Machine-learning estimates, not calculations

| compound | case | theory | result |
|---|---|---|---|
| m-hafnium(IV) oxide | Nb_Hf-Liᵢ associate | estimated HSE06 | association energy (EF at the CBM, positive if bound) 0.12 eV |
| zinc-blende carborundum | substitutional B on the C site complexed with substitutional vanadium on the C site | estimated HSE06 | association energy ((B_C-vanadium_C)[+1] formed from B_C[0] + vanadium_C[+1], positive if bound) 0.86 eV |
| α-aluminum(III) oxide | Ga_Al-P_O associate | ML-estimated HSE06 | association energy ((Ga_Al-P_O)[+3] formed from Ga_Al[0] + P_O[+3], positive if bound) 0.56 eV |
| monoclinic gallium sesquioxide | As_O-Nb_Ga associate | surrogate HSE06 | association energy (Fermi level at the host's own trapped hole's level, positive if bound) -2.32 eV |
| Si (elemental silicon) | Sb at a substitutional site complexed with the vanadium interstitial | estimated HSE06 | association energy ((Sb_Si-vanadiumᵢ)[0] formed from Sb_Si[+1] + vanadiumᵢ[0] + e⁻, positive if bound) 0.34 eV |